compound  space group  method  elastic stiffness constant C44 [GPa]
Al2Cl2Cu  I4/mmm  ML-r²SCAN  6.7
Tm2V2O7  Fd-3m  ML-r2SCAN+U  97.5
Mn3Ni  P4/mmm  ML-r²SCAN  103.6
CuPt9Ta2  Pmn21  ML-r²SCAN  106.9
YPdPt2Si2  P-3m1  ML-r²SCAN  53.3
Ni5PdCu6  Immm  ML-r²SCAN  106.3
GePd5Sn  P4/mmm  ML-r²SCAN  66.9
Cd20PdS32Ti3  C2  ML-r²SCAN  15.5
As3La2Zn2  C2/m  ML-r²SCAN  42.7
Mg2O5W  C2  ML-r²SCAN  48.5
Al3Ge2Ni4Si2  Immm  ML-r²SCAN  77.2
NbRu2Sc  Fm-3m  ML-r²SCAN  88.2
Al8Hf5  R3m  ML-r²SCAN  87.7
Mo4NbNi  P6/mmm  ML-r²SCAN  82.5
AlAs4HfPd4Sc3  Pmma  ML-r²SCAN  57.5
B14Ir2W5  P21/m  ML-r²SCAN  234.7
Cu3PdSr2Y4  P-4m2  ML-r²SCAN  17.0
Au2InSrZn2  P-3m1  ML-r²SCAN  24.8
Au4Ca3Sn2  C2/m  ML-r²SCAN  28.4
HfRu3Zr2  P4/mmm  ML-r²SCAN  74.8
Y2Pt3NiGe4  P-4m2  ML-r²SCAN  40.5
Cu2Fe9Ir9Mn2  I4/mmm  ML-r²SCAN  139.2
GeHg2Mg4O12Pt2  Cc  ML-r²SCAN  53.1
C2Nb7  P-1  ML-r²SCAN  75.5